These calculated values have been blurred a little, so none is exact

| Crystal | Space group | System | Theory | Remark | Result |
|---|---|---|---|---|---|
| HfZrO4 | Pc | Mg at a Hf site, an ordered alloy | approximate HSE06 | - | -1/-2 thermodynamic level (from VBM) 0.79 eV |
| tetragonal SrTiO3 | - | nearest-neighbor pair of a vacancy on the strontium site and an Al_Ti substitution | approximate HSE06 | sensitive to the host's soft mode; the perfect host can distort, which the reference lacks; the host may rearrange around Al_Ti–v_Sr(0); the host may rearrange around v_Sr(0) | complex binding energy, Al_Ti(0) + v_Sr(0) → Al_Ti–v_Sr(0) 0.65 eV |
| monoclinic ZrO2 | P21/c | Sc on Zr's site next to a vacancy of O | approximate HSE06 | - | charge-conserving binding energy for Sc_Zr(-1) + v_O(+1) → Sc_Zr–v_O(0) 0.76 eV |
| rhombohedral LaAlO3 | - | nearest-neighbour pair of the Al monovacancy and Si substituting for Al | approximate HSE06 | - | binding energy of the pair in charge state -2 0.94 eV |
| 4H-SiC | P63mc | Al at a site normally held by Si adjacent to Cl occupying one C site | approximate HSE06 | - | fixed-charge binding energy (q = +1) 1.76 eV |
| hexagonal La2O3 | - | H_i interstitial beside Al replacing a La atom | approximate HSE06 | - | charge-conserving binding energy for Al_La(0) + H_i(+1) → Al_La–H_i(+1) 0.9 eV |
| Y2O3 | Ia-3 | Si migration by the interstitial mechanism, bixbyite, charge +4 | approximate r2SCAN | - | long-range migration barrier (in all three dimensions) 3.22 eV |
| wurtzite GaN | - | Mg-on-Ga substitution and the As_N substitutional defect on neighbouring sites | approximate HSE06 | As_N–Mg_Ga can rearrange into a lower defect | defect-pair binding energy for As_N(+1) + Mg_Ga(-1) → As_N–Mg_Ga(0) 1.05 eV |
| MoS2 | P63/mmc | migration of interstitial Cu, bulk 2H, charge +1 | approximate HSE06 | - | migration barrier (within the (0 0 1) plane) 0.44 eV |
| β-Ga2O3 | - | C_O-Mg_Ga pair | approximate HSE06 | - | binding energy for C_O(+1) + Mg_Ga(-1) → C_O–Mg_Ga(0) 0.31 eV |
| orthorhombic Si2N2O | - | C_N substitutional defect as a nearest neighbour of P substituting for Si | approximate HSE06 | some electrons of P_Si(-3) may be the host's own | binding energy (Fermi level at the conduction band's bottom) -1.11 eV |
| CaF2 | - | interstitial Co carrying total charge +2, fluorite-type, unpaired electrons: 3 | approximate r2SCAN | By the program's test, r2SCAN's top is a crossing of two electronic states, and not a smooth saddle | migration energy (in all three dimensions) 2.22 eV |